Rough figures, taken from calculations and perturbed at random

Task: estimate the approximate HSE result for a tellurium–zinc defect pair (Te(P)–Zn(Ga)) in gallium monophosphide.
Answer: pairing energy (Te(P)^• + Zn(Ga)′ ⇌ (Te(P)-Zn(Ga))^×, energy released on pairing) 0.91 eV

Q: What does approximate HSE give for a scandium–carbon defect pair (Sc(Si)–C(i)) in 4H-carborundum (remark: Sc_Si–C_i(+3) can rearrange into a lower defect; Sc_Si–C_i(+3) may not be converged)?
A: The pairing energy (Sc(Si)^× + C(i)^•• + h⁺ ⇌ (Sc(Si)-C(i))^•••, energy released on pairing) is 1.52 eV.

Task: estimate the approximate HSE result for a silicon–vacancy defect pair (Si(Al)–v(O)) in α-aluminium oxide (remark: Si_Al–v_O can rearrange into a lower defect).
Answer: (1−/2−) CTL above the VBM 7.28 eV

Q: What does approximate HSE give for S on N's site next to a vacancy of B in BN in F-43m (remark: S_N–v_B(0) has rearranged away from the named sites)?
A: The pairing energy (S(N)^• + v(B)′ ⇌ (S(N)-v(B))^×, energy released on pairing) is 4.42 eV.

Q: What does approximate HSE give for an aluminum–nitrogen defect pair (Al(La)–N(O)) in A-lanthanum(III) oxide?
A: The (2+/1−) CTL above the VBM is 2.44 eV.

Q: What does approximate HSE give for a barium–fluorine defect pair (Ba(Hf)–F(i)) in monoclinic hafnium dioxide (remark: Ba_Hf–F_i can rearrange into a lower defect)?
A: The (0/1−) CTL above the VBM is 0.92 eV.

Task: estimate the approximate HSE result for a selenium–vacancy defect pair (Se(Si)–v(Si)) in elemental silicon (remark: at or just beyond a band edge in HSE06).
Answer: (2+/1+) CTL above the VBM 0.01 eV

Q: What does approximate HSE give for a gallium–tin defect pair (Ga(As)–Sn(Ga)) in gallium monoarsenide (remark: Ga_As–Sn_Ga(+1) can rearrange into a lower defect; Ga_As–Sn_Ga(0) can rearrange into a lower defect)?
A: The (1+/0) CTL above the VBM is 0.11 eV.

Q: What does approximate HSE give for a carbon–vacancy defect pair (C(Si)–v(O)) in low quartz (silicon(IV) oxide)?
A: The (1−/2−) CTL above the VBM is 7.86 eV.

Task: estimate the approximate HSE result for B on Si's site next to B on Si's site in Si2N2O in Cmc21 (remark: the host may rearrange around B_Si–B_Si(0)).
Answer: (0/1−) CTL above the VBM 1.73 eV

Task: estimate the approximate HSE result for Re on Mo's site next to a vacancy of S in 2H-MoS2 in P63/mmc (remark: the donor level of Re_Mo is probably too deep).
Answer: pairing energy (neutral defects, energy released on pairing) 1.01 eV

Q: What does approximate HSE give for a calcium–strontium defect pair (Ca(Zr)–Sr(Zr)) in monoclinic zirconium oxide (remark: the host may rearrange around Ca_Zr–Sr_Zr(+1); a lower state of Ca_Zr–Sr_Zr(+1) may be missing; the host may rearrange around Ca_Zr–Sr_Zr(0))?
A: The (1+/0) CTL above the VBM is 1.16 eV.

Q: What does approximate HSE give for O on P's site next to a vacancy of In in zinc-blende InP in F-43m (remark: O_P–v_In can rearrange into a lower defect; v_In can rearrange into a lower defect)?
A: The pairing energy (O(P)^• + v(In)′′ ⇌ (O(P)-v(In))′, energy released on pairing) is 1.79 eV.

Q: What does approximate r²SCAN give for migration of the Mo(Ta)–v(Ta) pair in tantalum(IV) carbide in Fm-3m, No. 225 (rock-salt) (remark: The lowest form has the vacancy as far from the guest as the definition allows, so they may repel, and be kept together only by the definition)?
A: The three-dimensional migration energy is 4.5 eV.

Task: estimate the approximate HSE result for a scandium–vacancy defect pair (Sc(Al)–v(N)) in aluminium nitride.
Answer: (2+/1+) CTL above the VBM 0.87 eV

Q: What does approximate HSE give for C on O's site next to Y on Hf's site in HfZrO4 in Pc (an ordered alloy) (remark: the host may rearrange around C_O–Y_Hf(+3))?
A: The (3+/1+) CTL above the VBM is 3.64 eV.

Task: estimate the approximate HSE result for an antimony–vacancy defect pair (Sb(Sn)–v(Sn)) in rutile tin(IV) oxide in P42/mnm, No. 136 (remark: Sb_Sn–v_Sn can rearrange into a lower defect; v_Sn(-4) may not be converged; v_Sn can rearrange into a lower defect).
Answer: pairing energy (Sb(Sn)^• + v(Sn)′′′′ ⇌ (Sb(Sn)-v(Sn))′′′, energy released on pairing) 2.11 eV

Task: estimate the approximate HSE result for C on O's site next to interstitial F in bixbyite In2O3 in Ia-3 (remark: C_O–F_i(+3) can rearrange into a lower defect; C_O–F_i(+3) may not be converged; C_O–F_i(+2) can rearrange into a lower defect).
Answer: (3+/2+) CTL above the VBM 2.22 eV

Task: estimate the approximate HSE result for an aluminum–aluminum defect pair (Al(Mg)–Al(Mg)) in magnesium monoxide.
Answer: pairing energy (Al(Mg)^• + Al(Mg)^• ⇌ (Al(Mg)-Al(Mg))^••, energy released on pairing) -0.72 eV

Q: What does approximate HSE give for a titanium–zinc defect pair (Ti(Ga)–Zn(Ga)) in β-gallia?
A: The (0/1−) CTL above the VBM is 4.07 eV.

Q: What does approximate HSE give for Ag on Zn's site next to Cl on S's site in zinc-blende ZnS in F-43m?
A: The pairing energy (Ag(Zn)′ + Cl(S)^• ⇌ (Ag(Zn)-Cl(S))^×, energy released on pairing) is 0.39 eV.

Q: What does approximate HSE give for Al on Ga's site next to interstitial Ga in wurtzite GaN in P63mc (remark: the host may rearrange around Al_Ga–Ga_i(+1))?
A: The pairing energy (EF at the CBM, energy released on pairing) is 0.12 eV.

Q: What does approximate HSE give for an oxygen–vacancy defect pair (O(C)–v(C)) in diamond (carbon)?
A: The pairing energy (neutral defects, energy released on pairing) is 5.27 eV.

Q: What does approximate r²SCAN give for migration of the copper interstitial in zinc monoselenide (1+ charge state)?
A: The three-dimensional migration energy is 0.36 eV.

Task: estimate the approximate r²SCAN result for Hf migration by the interstitial mechanism in ZrSiO4 in I41/amd (zircon-type, charge +2) (remark: In r2SCAN a form with the displaced host atom further from the guest, or the host further rearranged, lies up to 0.1 eV below the lowest compact form).
Answer: migration barrier along [0 0 1] 0.58 eV

Task: estimate the approximate HSE result for a vacancy–vacancy defect pair (v(O)–v(Y)) in bixbyite yttrium(III) oxide (remark: at or just beyond a band edge in HSE06).
Answer: (3−/4−) CTL above the VBM 6.1 eV

Q: What does approximate r²SCAN give for Mo migration by the interstitial mechanism in YF3 in Pnma (orthorhombic, charge +2, unpaired electrons: 2)?
A: The migration barrier along [0 1 0] is 1.84 eV.

Q: What does approximate r²SCAN give for migration of the tantalum interstitial in titanium(IV) oxide in I41/amd, No. 141 (anatase, 5+ charge state) (remark: In r2SCAN a form with the displaced host atom further from the guest, or the host further rearranged, lies up to 0.3 eV below the lowest compact form)?
A: The three-dimensional migration energy is 2.3 eV.

Q: What does approximate HSE give for a lithium–zinc defect pair (Li(Zn)–Zn(Ga)) in indium gallium zinc oxide in P2/m, No. 10 (an ordered alloy)?
A: The pairing energy (Li(Zn)^× + Zn(Ga)^× ⇌ (Li(Zn)-Zn(Ga))^×, energy released on pairing) is -0.13 eV.

Q: What does approximate r²SCAN give for migration of the titanium interstitial in tungsten(IV) sulfide in P63/mmc, No. 194 (bulk 2H, 2+ charge state, unpaired electrons: 2) (remark: r2SCAN's barrier changed by -0.15 eV from the smaller supercell to the larger, so it may not be converged in the cell's size)?
A: The 2D migration barrier in the (0 0 1) plane is 0.85 eV.

Q: What does approximate HSE give for migration of the chromium interstitial in scandium(III) oxide in Ia-3, No. 206 (bixbyite, 3+ charge state, unpaired electrons: 3) (remark: r2SCAN's barrier changed by -0.40 eV from the smaller supercell to the larger, so it may not be converged in the cell's size)?
A: The three-dimensional migration energy is 2.28 eV.

Q: What does approximate HSE give for a silicon–hydrogen defect pair (Si(Hf)–H(i)) in hafnon (hafnium(IV) silicate)?
A: The (2+/1+) CTL below the CBM is 7.03 eV.